Approximate values from a learned model for known or invented materials (not first-principles results).

[ML-r²SCAN] Tl2Zn3CdO3 (space group R-3m): heat of formation = -0.9 eV atom⁻¹